Surrogate-model predictions

- HfO2 (Pca21), Li on Hf's site next to W on Hf's site: estimated HSE06 binding energy of the complex for Li_Hf^0 + W_Hf^2+ → (Li_Hf–W_Hf)^2+ (energy released on pairing) 0.51 eV
- wurtzite GaN (P63mc), P on N's site next to interstitial vanadium (V, which isn't a vacancy): ML-HSE06 binding energy of the complex for Fermi level at the conduction band minimum (energy released on pairing) 0.41 eV
- 3C-silicon carbide, (Be_i–Zn_Si) defect complex: ML-estimated HSE06 binding energy of the complex for Fermi level in the middle of the gap (energy released on pairing) 3.25 eV